- ZnSe1−xTex (x = 0.3125)/ZnSe1−xTex (x = 0.375) heterojunction on InP(110): ML-HSE06 + SOC (remark: this method failed a lab check) valence band discontinuity ΔEv (positive if higher in the first layer) -0.04 eV
- Ca2Ge3O8 (R-3m), T/K = 300: ML-DFT (r2SCAN) monoisotopic lattice thermal conductivity 13.3 W m-1 K-1
- Sr2TiO4 (Fd-3m), (311) surface, from the bulk band edges: ML-r2SCAN+U ionization potential (IP) 4.93 eV
- H3AsS3 (R3): ML-hybrid DFT (HSE06) ΔEf -0.16 eV atom⁻¹